Estimated by a model fitted to DFT

P4/mmm BaNb4O6(001) on Pbcn FeAl3Si2(001) by surrogate r2SCAN+rVV10 → work of separation 2.27 J/m²
Cd(0001) [P6$_3$/mmc]/Nb$_3$B$_2$(110) [P4/mbm] stack by surrogate r2SCAN+rVV10 → work of separation 2.46 J/m²
LaPd$_3$(100) [Pm-3m]/CuGaTe$_2$(110) [I-42d] stack by surrogate r2SCAN+rVV10 (remark: this method failed a lab check: work of separation) → work of separation 1.85 J/m²
I4/mcm Hf2Si(211) on Pm-3m YMg(100) by surrogate r2SCAN+rVV10 → work of separation 2.46 J/m²
P4/mmm TiAl(110) on Fm-3m TiC(100) by surrogate r2SCAN+rVV10 → work of separation 2.79 J/m²
P4/nmm InBi(001) on P63/mmc NiSb(10-10) by surrogate r2SCAN+rVV10 → work of separation 0.95 J/m²
Co(100) [Fm-3m]/Ta(110) [Im-3m] stack by surrogate r2SCAN+rVV10 → work of separation 5.03 J/m²
Fm-3m Ag(111) on R-3 CrI3(0001) by surrogate r2SCAN+rVV10 (remark: this method failed a lab check: work of separation) → work of separation 0.5 J/m²
La$_2$O$_3$(0001) [P-3m1]/CaO(100) [Fm-3m] stack by surrogate r2SCAN+rVV10 → work of separation 0.98 J/m²
P4/mmm TiAlN2(001) [rock salt (100)] on P6/mmm LaZn5(0001) by surrogate r2SCAN+rVV10 → work of separation 1.93 J/m²
Cr(111) [Im-3m]/VRh$_3$(110) [Pm-3m] stack by surrogate r2SCAN+rVV10 → work of separation 5.11 J/m²
Fm-3m Cu(111) on Fm-3m SrCl2(110) by surrogate r2SCAN+rVV10 (remark: this method failed a lab check: work of separation) → work of separation 0.46 J/m²
YbSi$_2$(11-21) [P6/mmm]/BAs(110) [F-43m] stack by surrogate r2SCAN+rVV10 (remark: this method failed a lab check: work of separation) → work of separation 1.95 J/m²
P63/mmc Dy(0001) on P6/mmm YB2(10-11) by surrogate r2SCAN+rVV10 → work of separation 2.62 J/m²
PrH$_2$(110) [Fm-3m]/ScGe$_2$(010) [Cmcm] stack by surrogate r2SCAN+rVV10 → work of separation 1.95 J/m²
P63/mmc MgMoN2(0001) on R-3c Fe2O3(0001) by surrogate r2SCAN+rVV10 → work of separation 3.36 J/m²